ML estimates for real and hypothetical materials (not calculations)

compound	space group	method	static k value
Al4SrS7	Pmn2_1, No. 31	ML-r²SCANh	11
InSc3S6	C2, No. 5	ML-r²SCAN and HSE06	20